Surrogate-model predictions

Formula	Symmetry	System	Method	Remark	Result
monoclinic ZrO2	P2_1/c	diffusion of interstitial As, triply positive	estimated DFT (r2SCAN)	-	migration barrier 3.02 eV
MgO	Fm-3m	I on O's site next to O on Mg's site	surrogate hybrid DFT (HSE06)	shallow levels aren't counted	(1+/0) level relative to the valence band maximum 3.99 eV
GaN	-	C_{Ga}-Ta_{Ga} pair	ML-estimated hybrid DFT (HSE06)	-	E_bind for neutral pair from neutral constituents (> 0 is attractive) 1.12 eV
3C-SiC	F-43m	diffusion of C-site Zr via C vacancies, singly positive	ML-estimated DFT (r2SCAN)	-	migration barrier 6.06 eV
CdTe	F-43m	N migration by the vacancy mechanism, zinc-blende, on Te's site, paired with a vacancy of Te, charge +1	surrogate hybrid DFT (HSE06)	-	migration barrier 1.52 eV
rutile GeO2	P42/mnm	Ca on Ge's site next to In on Ge's site	ML-estimated hybrid DFT (HSE06)	shallow levels aren't counted	(1-/2-) level relative to the valence band maximum 1.51 eV
beta-Si3N4	P6_3/m	Re_{Si}-Sn_{Si} pair	surrogate hybrid DFT (HSE06)	-	E_bind for Re_{Si}^1- + Sn_{Si}^0 -> (Re_{Si}-Sn_{Si})^1- (> 0 is attractive) 0.46 eV
rutile SnO2	P4_2/mnm	Te_{O}-F_{i} pair	ML-hybrid DFT (HSE06)	-	E_bind for Te_{O}^2+ + F_{i}^1+ -> (Te_{O}-F_{i})^3+ (> 0 is attractive) 2.28 eV
theta-Al2O3	C2/m	In_{Al}-Zr_{Al} pair	ML-predicted hybrid DFT (HSE06)	-	E_bind for E_F at midgap (> 0 is attractive) 0.04 eV
alpha-quartz SiO2	P3221	Al on Si's site next to Ca on Si's site	surrogate hybrid DFT (HSE06)	-	E_bind for Al_{Si}^1- + Ca_{Si}^1- -> (Al_{Si}-Ca_{Si})^2- (> 0 is attractive) -0.24 eV
ZnSe	F-43m	Sc migration by the vacancy mechanism, zinc-blende, on Zn's site, paired with a vacancy of Zn, charge -1	ML-estimated DFT (r2SCAN)	-	migration barrier 1.44 eV
Si2N2O	Cmc2_1	B_{Si}-Be_{Si} pair	estimated hybrid DFT (HSE06)	-	E_bind for neutral pair from neutral constituents (> 0 is attractive) 1.27 eV
bixbyite Y2O3	Ia-3	diffusion of O-site I via O vacancies, singly negative	ML-DFT (r2SCAN)	-	migration barrier 3.19 eV
tetragonal SnO	P4/nmm	diffusion of interstitial Sb, singly positive	ML-estimated DFT (r2SCAN)	-	migration barrier 0.75 eV
monoclinic HfO2	P21/c	interstitial F next to interstitial Fe	ML-hybrid DFT (HSE06)	-	E_bind for F_{i}^1- + Fe_{i}^3+ -> (F_{i}-Fe_{i})^2+ (> 0 is attractive) 1.11 eV
bixbyite In2O3	Ia-3	Fe_{In}-S_{O} pair	ML-predicted hybrid DFT (HSE06)	-	E_bind for Fe_{In}^1+ + S_{O}^2+ -> (Fe_{In}-S_{O})^3+ (> 0 is attractive) 1.23 eV